tetragonal ZrNiAg intermetallic in P4/nmm by ML-DFT (r2SCAN) => plasma frequency 4.08 eV
orthorhombic Y₃ScSb₄ (yttrium scandium antimonide) in Cmmm by ML-DFT (r2SCAN) => plasma frequency 2.18 eV
monoclinic SrZnGa intermetallic in C2/m by ML-DFT (r2SCAN) => plasma frequency 3.87 eV
tetragonal NiIrO₄ (nickel iridium oxide) in I4₁md by ML-r²SCAN+U => plasma frequency 1.74 eV
Zr10Ti4NbSn6Te10 in Cmcm by ML-DFT (r2SCAN) => plasma frequency 2.06 eV
orthorhombic CaY₄CrGa₃Ni₃ in Cmcm by ML-DFT (r2SCAN) => plasma frequency 2.15 eV
monoclinic La₃ZnSi₂NiPt₄ in Cm by ML-DFT (r2SCAN) => plasma frequency 3.14 eV
LaMn2Pt3 in P6/mmm by ML-DFT (r2SCAN) => plasma frequency 3.74 eV
hexagonal ZrIrAl intermetallic in P6̄2m by ML-DFT (r2SCAN) => plasma frequency 3.33 eV
tetragonal Zr₁₈Ag₁₀Ir₃Ru₅ intermetallic in I4/m by ML-DFT (r2SCAN) => plasma frequency 2.38 eV
orthorhombic Ca₂RhC₁₀ (calcium rhodium carbide) in Pbam by ML-DFT (r2SCAN) => plasma frequency 3.61 eV
PdAu17In36 in P4/mmm by ML-DFT (r2SCAN) => plasma frequency 6.00 eV
tetragonal HfNb₄Mo intermetallic in P4/mmm by ML-DFT (r2SCAN) => plasma frequency 6.03 eV
orthorhombic Ca₄InGa₂ intermetallic in Pmmm by ML-DFT (r2SCAN) => plasma frequency 3.43 eV
tetragonal Zr₉Si₂P₂Pt₂ in P4̄ by ML-DFT (r2SCAN) => plasma frequency 2.15 eV
La9GaFe4Co6Ge9Rh8 in Amm2 by ML-DFT (r2SCAN) => plasma frequency 1.50 eV